These calculated values have been blurred a little, so none is exact.

With the approximate DFT-HSE06 functional, the (4-/3-) level's depth below the conduction band minimum for a zinc divacancy (V$_{\mathrm{Zn}}$–V$_{\mathrm{Zn}}$) in ZnSe (zinc monoselenide) (remark: v_Zn–v_Zn can rearrange into a lower defect) works out to about 0.3 eV.
According to approximate PBE0, the (4-/3-) level relative to the valence band maximum for the Ca–vacancy complex (Ca$_{\mathrm{Ga}}$–V$_{\mathrm{Ga}}$) in β-gallium sesquioxide (C2/m, no. 12) (remark: Ca_Ga–v_Ga(-3) may not be converged; Ca_Ga–v_Ga(-4) may not be converged; Ca_Ga–v_Ga can rearrange into a lower defect) equals 3.7 eV.
For V$_{\mathrm{Mg}}$-mediated In$_{\mathrm{Mg}}$ diffusion in MgO (magnesium monoxide) (1- charge state), the approximate DFT-r2SCAN migration barrier in all three dimensions is 2.51 eV.
The short answer is that the approximate r2SCAN+rVV10 with HSE06 band edges valence-band offset (Ca(OH)$_2$ minus BN) for a vertical BN/Ca(OH)$_2$ heterostructure of monolayers (remark: this method failed a lab check: barrier for holes) is about 1.03 eV.
